Predictions of a model fitted to DFT for known or invented materials

formula, symmetry, case, method, remark, result
Al₀.₇₅Ga₀.₂₅Sb/In₀.₅₆₂₅Al₀.₄₃₇₅As heterostructure on InP(001), -, -, ML-HSE06 + spin-orbit coupling, this method failed a lab check, hole barrier from the first layer into the second 0.81 eV
amorphous Hf57Au28Pb15 oxide, -, -, ML-DFT-r2SCAN, a learned potential made the glass, static dielectric constant 18.9
BaTi3Au2, Cccm, -, ML-r²SCAN+rVV10, -, bulk modulus 69 GPa
Sr3Li4Ge2Mo3N10, R3m, (21-31) surface, ML-r²SCAN+rVV10, -, surface energy 1.32 J/m²
hexagonal Ir₂Ni₅ (101̄1) surface, P6₃/mmc, -, ML-DFT-r2SCAN, -, work function 4.85 eV
Ta₃Pt on top of ZrO₂, -, -, ML-DFT-r2SCAN, a learned potential made the glass, unrelaxed work of separation 3.63 J/m²
CuZn3Se4, I-42m, -, ML-DFT-r2SCAN, without LO-TO splitting, highest zone-center phonon 230 cm⁻¹
monoclinic YGe₄N₄ (201) surface, C2/m, -, ML-DFT-r2SCAN, -, work function 4.36 eV
monoclinic KSb, P2₁/c, point defect Ni_Sb, ML-DFT-HSE06, further charges may be stable, transition level above valence band (0/-1) 0.73 eV
orthorhombic HfTaSbO₇, P2₁2₁2₁, -, ML-r²SCAN+rVV10, -, estimated band gap 3.68 eV
triclinic Ba₂CrSbO₆, P1, -, ML-r²SCAN and HSE06, -, static dielectric constant 17.2
TbPO4, I41/amd, Mg on Tb's site, ML-r²SCAN with HSE06 band edges, further charges may be stable; 4f levels left out, transition level above valence band (0/-1) 1.26 eV
triclinic NaLiTa₃Nb₃O₁₆, P1̄, "point defect Liᵢ, at the chemical potential limit most favorable to the defect", ML-r²SCAN with HSE06 band edges, further charges may be stable, formation energy with Fermi level in mid gap -1.17 eV
triclinic NiV₃(PO₄)₆, P1, -, ML-r²SCAN+U, -, estimated band gap 0.54 eV
rhombohedral Li₇TaO₆, R3, point defect Ni_Li, ML-DFT-HSE06, further charges may be stable, transition level above valence band (+1/0) 3.49 eV
monoclinic Cu(HSO₃)₂, P2₁/c, -, ML-DFT-r2SCAN, -, formation energy -1.08 eV per atom
Ca2MgSc3, Cm, -, ML-DFT-r2SCAN, -, bulk modulus 34.4 GPa
orthorhombic V₅Rh₂In₄, Pbam, -, ML-DFT-r2SCAN, -, plasma frequency 1.87 eV
rhombohedral ScBi₃Te₆ (011̄2) surface, R3̄m, from the bulk band edges, ML-r²SCAN+rVV10, -, ionization energy 5.08 eV
a-Ge₂₀Sb₉Se₇₁, -, -, ML-DFT-HSE06, a learned potential made the glass, estimated gap without tail states 2.22 eV
tetragonal Li₂BeSnTe₄, I4̄, -, ML-r²SCAN+rVV10, without LO-TO splitting, highest zone-center phonon 460 cm⁻¹
Mg10Si3O14F4, Pnnm, "(110) surface, from the bulk band edges", ML-DFT-HSE06, -, ionization energy 7.33 eV
V3W3Si2, R32, -, ML-r²SCAN+rVV10, -, estimated band gap 0.00 eV
tetragonal SrRhPdGa₂, I4̄m2, -, ML-DFT-r2SCAN, -, estimated band gap 0.00 eV
orthorhombic Sr₃Sn₂S₇, Pbam, -, ML-DFT-r2SCAN, -, electron effective mass 0.277 electron masses
monoclinic Rb₂₀BiMn₃S₁₆F₈, Cm, -, ML-HSEsol, -, formation energy -1.58 eV per atom
Pnma SrNbO3(100) on Pnma PtSi(101), -, -, ML-r²SCAN+rVV10, this method failed a lab check, work of separation 2.20 J/m²
triclinic Ta₄Al₃VSi₂Ge₂, P1, -, ML-DFT-PBEsol, -, phonon-limited resistivity at 300 K 41.8 μΩ cm
PrScS3, Pnma, (101) surface, ML-DFT-r2SCAN, 4f levels left out, ionization energy 6.02 eV
LaInO₃/La₀.₅Y₀.₅Al₀.₂₅Sc₀.₇₅O₃ heterostructure on BaZr₀.₂₅Ti₀.₇₅O₃(001), -, -, an ML model of a dielectric-dependent hybrid + spin-orbit coupling, this method failed a lab check, hole barrier from the first layer into the second 0.15 eV
a-Al₀.₈₇Ga₀.₁₃O₁.₅, -, -, an ML model of a learned potential, -, density 3.15 g/cm³
hexagonal Zn₆FeRhO₉, P6₃, -, ML-r²SCAN+U, -, hole mass 5.8 m_e